# Surrogate-model predictions for known or invented materials (not calculations)

compound & space group & method & remark & result \\
\hline
Mn2YO6 & P42/mnm & ML-r²SCAN & - & formation energy -2.31 eV atom⁻¹ \\
TiNi contact to GaP(110) & - & ML-r2SCAN with HSE06 band edges & this method failed a lab check & n-type Schottky barrier 1.09 eV \\